Surrogate-model predictions

W_Hf-V_Hf in hafnium zirconate (No. 7) (ordered alloy phase) was studied in ML-predicted HSE06 hybrid DFT (remark: shallow levels aren't counted), where its trap level Et − Ev (2-/3-) equals 3.89 eV. Se_O-Niᵢ in monoclinic gallia was studied in ML-estimated HSE06 hybrid DFT (remark: shallow levels aren't counted), where its trap level Et − Ev (2+/+) equals 2.52 eV. Within estimated HSE06 hybrid DFT, V_N-Fᵢ in α-gallium(III) nitride (remark: shallow levels aren't counted) is found to have a trap level Et − Ev (2+/0) of 1.19 eV. Within surrogate HSE06 hybrid DFT, F_O-Se_O in hafnium dioxide (No. 29) (remark: shallow levels aren't counted) is found to have a trap level Et − Ev (7+/5+) of 0.43 eV. Within estimated HSE06 hybrid DFT, Mo on Al's site next to interstitial N in wurtzite AlN (P63mc) (remark: shallow levels aren't counted) is found to have a trap level Et − Ev (0/-) of 4.09 eV. Within ML-predicted HSE06 hybrid DFT, Mg on Ce's site next to Si on Ce's site in ceria (CeO2) (Fm-3m) (remark: shallow levels aren't counted) is found to have a trap level Et − Ev (2+/+) of 0.65 eV. F_C-O_C in 4H-carborundum was studied in ML-HSE06 hybrid DFT (remark: shallow levels aren't counted), where its trap level Et − Ev (5+/3+) equals 0.17 eV. Sn_In-Beᵢ in indium gallium zinc oxide (No. 10) (ordered alloy phase) was studied in ML-predicted HSE06 hybrid DFT (remark: shallow levels aren't counted), where its trap level Et − Ev (3+/+) equals 2.92 eV.